Surrogate-model predictions

1. wurtzite AlN [P63mc], first-neighbour pair formed by a single Cl atom replacing N and Ga on the Al sublattice: estimated HSE06 charge-conserving binding energy for Cl_N(+2) + Ga_Al(0) → Cl_N–Ga_Al(+2) 0.13 eV
2. polar orthorhombic HfO2, Se on O's site next to interstitial Li: surrogate HSE06 energy released by the reaction Se_O(+6) + Li_i(+1) → Se_O–Li_i(+7) -0.74 eV
3. wurtzite GaN, Mn occupying one Ga site paired with substitutional Se on the N site at nearest-neighbour distance: ML-HSE06 binding energy (positive if they attract) (Fermi level at mid-gap) 0.87 eV
4. α-Al2O3 [R-3c], S_O-O_i complex: ML-predicted HSE06 binding energy with the Fermi level at mid-gap 0.92 eV
5. α-quartz SiO2, Li in place of one Si atom next to interstitial H: ML-HSE06 pair binding energy for a Fermi level at the conduction band's bottom -0.92 eV
6. bixbyite In2O3, Al_In substitution next to an extra, interstitial H atom: ML-HSE06 binding energy (Fermi level at the conduction band's bottom) 0.23 eV
7. crystalline InGaZnO4, with Ga and Zn ordered in rows, Mn_Zn-Si_Ga complex: ML-estimated HSE06 energy lowering upon pairing, Mn_Zn(0) + Si_Ga(+1) → Mn_Zn–Si_Ga(+1) 0.05 eV
8. HfZrO4 [Pc], single Ga atom replacing Zr as a nearest neighbour of the Ca_Hf substitutional defect, an ordered alloy: surrogate HSE06 binding energy (positive if they attract) (between neutral defects) 0.97 eV